Compound, Method, Remark, Result
"SrZrO3/LaAl0.5Lu0.5O3 heterojunction, strained to PrScO3 (001)", an ML model of a dielectric-dependent hybrid with spin–orbit coupling, this method failed a lab check, valence band offset E_v(SrZrO3) − E_v(LaAl0.5Lu0.5O3) -0.7 eV
"BaHf0.25Ti0.75O3/KNbO3 heterojunction, strained to PbZr0.75Sn0.25O3 (001)", an ML model of a dielectric-dependent hybrid with spin–orbit coupling, this method failed a lab check, valence band offset E_v(BaHf0.25Ti0.75O3) − E_v(KNbO3) -0.1 eV
"Sr0.5Pb0.5HfO3/Ca0.5Pb0.5SnO3 heterojunction, strained to CaZrO3 (001)", an ML model of a dielectric-dependent hybrid with spin–orbit coupling, this method failed a lab check, valence band offset E_v(Sr0.5Pb0.5HfO3) − E_v(Ca0.5Pb0.5SnO3) 0.2 eV
PbSnO3/SrZrO3 on Ca0.5Pb0.5HfO3(001), an ML model of a dielectric-dependent hybrid with spin–orbit coupling, this method failed a lab check, valence band offset E_v(PbSnO3) − E_v(SrZrO3) 1.0 eV
"β-Ga2O3/β-(Al0.625Ga0.375)2O3 heterojunction, strained to β-AlIn0.25Ga0.75O3 (−201)", an ML model of a dielectric-dependent hybrid with spin–orbit coupling, this method failed a lab check, valence band offset E_v(β-Ga2O3) − E_v(β-Al1.25Ga0.75O3) 0.3 eV
PbZr0.5Sn0.5O3/BiGa0.25Sc0.75O3 on Sr0.5Ca0.5HfO3(001), an ML model of a dielectric-dependent hybrid with spin–orbit coupling, this method failed a lab check, valence band offset E_v(PbZr0.5Sn0.5O3) − E_v(BiGa0.25Sc0.75O3) -0.1 eV
KTaO3/KTa0.75Sb0.25O3 on SrZr0.75Sn0.25O3(001), an ML model of a dielectric-dependent hybrid with spin–orbit coupling, this method failed a lab check, valence band offset E_v(KTaO3) − E_v(KTa0.75Sb0.25O3) 0.2 eV
β-In0.25Ga1.75O3/β-AlGaO3 on β-Al0.5Ga1.5O3(001), an ML model of a dielectric-dependent hybrid with spin–orbit coupling, this method failed a lab check, valence band offset E_v(β-In0.25Ga1.75O3) − E_v(β-AlGaO3) 0.2 eV